Rough figures, taken from calculations and perturbed at random.

In the case of a La–W defect pair (La_Zr–W_Hf) in Hf1 O4 Zr1 (Pc, chemically ordered alloy), the complex binding energy (energy released on pairing) for La_Zr^- + W_Hf^- ⇌ (La_Zr-W_Hf)^2- from approximate r2SCAN is about -0.05 eV.
Our approximate HSE06 estimate of the complex binding energy (energy released on pairing) for EF at the CBM for a S–S defect pair (S_O–S_O) in m-HfO2 (remark: a level of S_O–S_O may be missing) is 0.38 eV.
Note on a Se–vacancy defect pair (Se_P–Va_P) in In1 P1: complex binding energy (energy released on pairing) for EF at midgap with approximate HSE06 is 0.2 eV.
Property: complex binding energy (energy released on pairing) for Ga_Al^0 + Zn_Al^0 ⇌ (Ga_Al-Zn_Al)^0; system: a Ga–Zn defect pair (Ga_Al–Zn_Al) in α-Al2O3; approximate r2SCAN value: 0.3 eV.
The approximate HSE06 functional places the complex binding energy (energy released on pairing) for EF at the VBM for a N–vacancy defect pair (N_O–Va_O) in Mg1 O1 (remark: N_O–v_O(+5) may not be converged; N_O(+4) may not be converged) at about -0.83 eV.
At the approximate HSE06 level, the complex binding energy (energy released on pairing) for P_S^- + Va_S^0 + h⁺ ⇌ (P_S-Va_S)^0 for a P–vacancy defect pair (P_S–Va_S) in molybdenite (MoS2) (P6_3/mmc) is about 0.3 eV.
We consider a B–B defect pair (B_Ga–B_Ga) in Ga1 N1, for which the approximate r2SCAN complex binding energy (energy released on pairing) for B_Ga^0 + B_Ga^0 ⇌ (B_Ga-B_Ga)^0 is -0.54 eV.
Using approximate r2SCAN, we find that the complex binding energy (energy released on pairing) for Ge_Si^0 + Cu_i^0 ⇌ (Ge_Si-Cu_i)^0 for a Ge–Cu defect pair (Ge_Si–Cu_i) in Si is -0.4 eV.
We consider a Bi–C defect pair (Bi_Ge–C_Ge) in Ge, for which the approximate HSE06 complex binding energy (energy released on pairing) for EF at midgap is 0.4 eV.
Modelling a B–vacancy defect pair (B_Ga–Va_Ga) in Ga1 N1 (remark: B_Ga–v_Ga can rearrange into a lower defect) with approximate HSE06, one finds that the complex binding energy (energy released on pairing) for B_Ga^0 + Va_Ga^- ⇌ (B_Ga-Va_Ga)^- is about -0.1 eV.
With approximate r2SCAN, the complex binding energy (energy released on pairing) for Ga_As^+ + In_Ga^0 ⇌ (Ga_As-In_Ga)^+ for Ga on As's site next to In on Ga's site in zinc-blende GaAs (F-43m) is 0.5 eV.
Density functional theory with approximate r2SCAN puts the complex binding energy (energy released on pairing) for C_i^2- + F_i^- ⇌ (C_i-F_i)^3- for a C–F defect pair (C_i–F_i) in 4H-SiC (P6_3mc) at about -0.01 eV.
Modelling Pt on Si's site next to interstitial Na in diamond cubic Si (Fd-3m) with approximate HSE06, one finds that the complex binding energy (energy released on pairing) for EF at midgap is 0.4 eV.
Approximate r2SCAN puts the complex binding energy (energy released on pairing) for Ga_Hf^3- + Sc_Hf^- ⇌ (Ga_Hf-Sc_Hf)^4- for Ga on Hf's site next to Sc on Hf's site in HfZrO4 (Pc, an ordered alloy) (remark: Ga_Hf–Sc_Hf(-4) can rearrange into a lower defect; some electrons of Ga_Hf–Sc_Hf(-4) may be the host's own; the host may rearrange around Ga_Hf–Sc_Hf(-4); some electrons of Ga_Hf(-3) may be the host's own; the host may rearrange around Ga_Hf(-3)) at about -0.1 eV.
